* Ca₂Be₃GeSi₄N₁₀ in Pmc2₁: ML-DFT-HSE06 predicted least direct gap 4.87 eV
* Fr₂Mg₂CoHgO₆ in P-1: ML-r2SCAN+U predicted least direct gap 1.76 eV
* TlYSF₆ in P312: ML-r2SCAN+rVV10 predicted least direct gap 4.33 eV
* Rb3LiPu2S6 in C2/m: ML-r2SCAN+rVV10 predicted least direct gap 0.68 eV
* K₂HgSe in Fm-3m: ML-DFT-HSE06 predicted least direct gap 2.56 eV
* Nd₂Zr₃O₈Cl₂ in Pbcn: ML-DFT-HSE06 (remark: 4f levels left out) predicted least direct gap 5.76 eV
* Au3ScSe6 in P-1: ML-DFT-r2SCAN predicted least direct gap 0.66 eV
* Ca₃MgZnP₂S₂ in P2₁: ML-DFT-r2SCAN predicted least direct gap 1.78 eV
* Bi₂ZnPtO₆ in P2₁/c: ML-DFT-HSE06 predicted least direct gap 2.54 eV
* Na₃AsPu₂S₆ in C2/m: ML-DFT-r2SCAN predicted least direct gap 0.74 eV
* Na₄TeO₅ in P6₃/mmc: ML-DFT-HSE06 predicted least direct gap 3.65 eV
* K₄NaLiAl₂H₁₂ in P3m1: ML-DFT-HSE06 predicted least direct gap 4.40 eV
* KHfMnCrO₆ in Imma: ML-DFT-HSE06 predicted least direct gap 2.70 eV
* Eu₂YWO₆ in R3: ML-DFT-HSE06 predicted least direct gap 0.79 eV
* SrY₂(SeO₃)₄ in P-1: ML-r2SCANh predicted least direct gap 5.58 eV
* YAg₂CuHf₂O₆ in C2/m: ML-DFT-HSE06 predicted least direct gap 2.88 eV
* CaLaMgAl₂Si₃O₁₂(OAg) in P2₁/m: ML-DFT-r2SCAN predicted least direct gap 3.72 eV
* RbPuTeS in P2₁/m: ML-r2SCAN+rVV10 predicted least direct gap 0.63 eV
* Ba₂OTe in Cmc2₁: ML-DFT-HSE06 predicted least direct gap 2.72 eV
* Ra₂MnOsO₆ in R-3m: ML-r2SCAN+U predicted least direct gap 0.72 eV
* Ac2GeS5 in P3: ML-r2SCAN+rVV10 predicted least direct gap 2.35 eV
* Sr₆SiGe₂Te₄S₈ in Cmmm: ML-DFT-HSE06 predicted least direct gap 1.83 eV
* HgTiCl₆ in P-31c: ML-DFT-HSE06 predicted least direct gap 3.27 eV
* Cs₅P₅Se₂S₃O₁₀ in Cm: ML-DFT-HSE06 predicted least direct gap 4.52 eV
* nickel(II) hexafluoroantimonate (NiSb₂F₁₂) in Amm2: ML-DFT-HSE06 predicted least direct gap 5.44 eV
* Ba₄Ca₃Sn₂S₉ in R-3m: ML-DFT-HSE06 predicted least direct gap 2.36 eV
* Ni7Ag2Al6F34 in C2/m: ML-DFT-r2SCAN predicted least direct gap 2.43 eV
* RbAgCdTe₂ in I-4m2: ML-DFT-HSE06 predicted least direct gap 1.64 eV
* P₁₄H₁₅BrClN₃O₃ in P-1: ML-r2SCAN+rVV10 predicted least direct gap 3.18 eV
* AlTi2O4 in P21/c: ML-r2SCAN+U predicted least direct gap 0.88 eV
* Rb2MgGaH6 in P-3m1: ML-DFT-HSE06 predicted least direct gap 3.22 eV
* CaCrF₅ in Immm: ML-DFT-HSE06 predicted least direct gap 5.29 eV